Learned estimates of DFT results for materials that may not exist

Within an ML model of a dielectric-dependent hybrid with spin–orbit coupling, the PbZr0.75Ti0.25O3/SrHf0.25Sn0.75O3 interface grown on KTa0.75Nb0.25O3(001) (remark: this method failed a lab check) is found to have a valence band offset (PbZr0.75Ti0.25O3 relative to SrHf0.25Sn0.75O3) of 1.58 eV. Within an ML model of a dielectric-dependent hybrid with spin–orbit coupling, KSbO3/KTaO3 on NdGaO3(001) (remark: this method failed a lab check) is found to have a valence band offset (KSbO3 relative to KTaO3) of -0.19 eV. Within an ML model of a dielectric-dependent hybrid with spin–orbit coupling, the PbSnO3/Sr0.5Pb0.5SnO3 interface grown on La0.5Bi0.5ScO3(001) (remark: this method failed a lab check) is found to have a valence band offset (PbSnO3 relative to Sr0.5Pb0.5SnO3) of 0.07 eV. Within an ML model of a dielectric-dependent hybrid with spin–orbit coupling, the SrSnO3/NaTa0.5Sb0.5O3 interface grown on Ba0.5Sr0.5Sn0.25Ge0.75O3(001) (remark: this method failed a lab check) is found to have a valence band offset (SrSnO3 relative to NaTa0.5Sb0.5O3) of -0.05 eV. the PbZr0.25Ge0.75O3/NaSbO3 interface grown on Sr0.5Ca0.5SnO3(001) was studied in an ML model of a dielectric-dependent hybrid with spin–orbit coupling (remark: this method failed a lab check), where its valence band offset (PbZr0.25Ge0.75O3 relative to NaSbO3) equals 1.40 eV. the KTaO3/SrZrO3 interface grown on SrTiO3(001) was studied in an ML model of a dielectric-dependent hybrid with spin–orbit coupling (remark: this method failed a lab check), where its valence band offset (KTaO3 relative to SrZrO3) equals 0.14 eV. La0.5Bi0.5InO3/PbZrO3 on SrTiO3(001) was studied in an ML model of a dielectric-dependent hybrid with spin–orbit coupling (remark: this method failed a lab check), where its valence band offset (La0.5Bi0.5InO3 relative to PbZrO3) equals -0.05 eV. the KTa0.25Sb0.75O3/Ba0.5Pb0.5SnO3 interface grown on CaZr0.5Ge0.5O3(001) was studied in an ML model of a dielectric-dependent hybrid with spin–orbit coupling (remark: this method failed a lab check), where its valence band offset (KTa0.25Sb0.75O3 relative to Ba0.5Pb0.5SnO3) equals -0.95 eV. Within an ML model of a dielectric-dependent hybrid with spin–orbit coupling, LaAl0.75Lu0.25O3/SrSnO3 on SrTiO3(001) (remark: this method failed a lab check) is found to have a valence band offset (LaAl0.75Lu0.25O3 relative to SrSnO3) of 0.99 eV. Within an ML model of a dielectric-dependent hybrid with spin–orbit coupling, the BiAlO3/LaInO3 interface grown on Ba0.5Sr0.5TiO3(001) (remark: this method failed a lab check) is found to have a valence band offset (BiAlO3 relative to LaInO3) of 0.46 eV. Within an ML model of a dielectric-dependent hybrid with spin–orbit coupling, the β-Al0.75In0.25GaO3/β-Al1.25In0.25Ga0.5O3 interface grown on β-Al1.5In0.25Ga0.25O3(−201) (remark: this method failed a lab check) is found to have a valence band offset (β-Al0.75In0.25GaO3 relative to β-Al1.25In0.25Ga0.5O3) of 0.17 eV. the β-Al0.75In0.25GaO3/β-Al0.5Ga1.5O3 interface grown on β-In0.25Ga1.75O3(−201) was studied in an ML model of a dielectric-dependent hybrid with spin–orbit coupling (remark: this method failed a lab check), where its valence band offset (β-Al0.75In0.25GaO3 relative to β-Al0.5Ga1.5O3) equals 0.02 eV. the AgNbO3/KTa0.5Nb0.5O3 interface grown on LaAlO3(001) was studied in an ML model of a dielectric-dependent hybrid with spin–orbit coupling (remark: this method failed a lab check), where its valence band offset (AgNbO3 relative to KTa0.5Nb0.5O3) equals 1.20 eV. Within an ML model of a dielectric-dependent hybrid with spin–orbit coupling, the β-Al0.5In0.5GaO3/β-Al1.25Ga0.75O3 interface grown on β-Al1.5In0.5O3(−201) (remark: this method failed a lab check) is found to have a valence band offset (β-Al0.5In0.5GaO3 relative to β-Al1.25Ga0.75O3) of 0.68 eV. the β-Al1.25In0.25Ga0.5O3/β-Al1.25Ga0.75O3 interface grown on β-Al1.5In0.25Ga0.25O3(001) was studied in an ML model of a dielectric-dependent hybrid with spin–orbit coupling (remark: this method failed a lab check), where its valence band offset (β-Al1.25In0.25Ga0.5O3 relative to β-Al1.25Ga0.75O3) equals 0.03 eV. the β-Al1.25In0.25Ga0.5O3/β-Al0.5Ga1.5O3 interface grown on β-Al0.5Ga1.5O3(001) was studied in an ML model of a dielectric-dependent hybrid with spin–orbit coupling (remark: this method failed a lab check), where its valence band offset (β-Al1.25In0.25Ga0.5O3 relative to β-Al0.5Ga1.5O3) equals -0.20 eV. Within an ML model of a dielectric-dependent hybrid with spin–orbit coupling, the PbHf0.25Ge0.75O3/PbTiO3 interface grown on NdGaO3(001) (remark: this method failed a lab check) is found to have a valence band offset (PbHf0.25Ge0.75O3 relative to PbTiO3) of -0.42 eV. the LaInO3/KTa0.25Nb0.75O3 interface grown on SrZr0.75Sn0.25O3(001) was studied in an ML model of a dielectric-dependent hybrid with spin–orbit coupling (remark: this method failed a lab check), where its valence band offset (LaInO3 relative to KTa0.25Nb0.75O3) equals -0.14 eV. Within an ML model of a dielectric-dependent hybrid with spin–orbit coupling, the KTaO3/K0.5Na0.5Ta0.75Nb0.25O3 interface grown on PbZr0.25Ti0.75O3(001) (remark: this method failed a lab check) is found to have a valence band offset (KTaO3 relative to K0.5Na0.5Ta0.75Nb0.25O3) of -0.07 eV. Within an ML model of a dielectric-dependent hybrid with spin–orbit coupling, the Na0.5Ag0.5NbO3/SrZrO3 interface grown on PbHf0.75Sn0.25O3(001) (remark: this method failed a lab check) is found to have a valence band offset (Na0.5Ag0.5NbO3 relative to SrZrO3) of 1.11 eV. Within an ML model of a dielectric-dependent hybrid with spin–orbit coupling, the CaSnO3/PbHf0.5Ti0.5O3 interface grown on KTaO3(001) (remark: this method failed a lab check) is found to have a valence band offset (CaSnO3 relative to PbHf0.5Ti0.5O3) of -1.75 eV. Within an ML model of a dielectric-dependent hybrid with spin–orbit coupling, the Ba0.5Sr0.5TiO3/KTaO3 interface grown on KTa0.5Sb0.5O3(001) (remark: this method failed a lab check) is found to have a valence band offset (Ba0.5Sr0.5TiO3 relative to KTaO3) of 0.42 eV. Within an ML model of a dielectric-dependent hybrid with spin–orbit coupling, BiAl0.75Sc0.25O3/BiInO3 on SrTiO3(001) (remark: this method failed a lab check) is found to have a valence band offset (BiAl0.75Sc0.25O3 relative to BiInO3) of -0.18 eV. β-AlIn0.25Ga0.75O3/β-Al0.25In0.25Ga1.5O3 on β-Al0.75In0.5Ga0.75O3(010) was studied in an ML model of a dielectric-dependent hybrid with spin–orbit coupling (remark: this method failed a lab check), where its valence band offset (β-AlIn0.25Ga0.75O3 relative to β-Al0.25In0.25Ga1.5O3) equals -0.10 eV.